| compound | space group | method | result |
|---|---|---|---|
| Mg-Pd-Au compound Mg₈Pd₂Au | C2/m | ML-r2SCAN | modulus of elasticity 66 GPa |
| Ba2Cu3 | Cmcm | ML-r2SCAN | C66 12.0 GPa |
| MgTiPd2In2Al2 | P-4m2 | ML-r2SCAN | maximum plasma energy ħω_p 3.79 eV |
| FeNiIrPt6 | F-43m | ML-r2SCAN | degree of transport spin polarisation 19 % |
| Rb4SiO4 | P21/c | ML-r2SCAN | C44 13.8 GPa |
| C10H10Cl2B2Si | P-1 | ML-r2SCAN+rVV10 | energy of the next conduction band above the lowest one 0.07 eV |
| NaTiO₅Nb | C2/c | ML-r2SCAN | hole DOS mass mdh 7.0 m₀ |
| Y-Al compound Y₃Al | P6₃/mmc | ML-r2SCAN | interband imaginary permittivity ε″ at 1.25 eV 26.2 |